# Predictions of a model fitted to DFT for materials that may not exist (not calculations)

We ran ML-r2SCAN on a ScRu/ZnO (101̄0) stack and found that its interfacial energy γ is -2.45 J m⁻².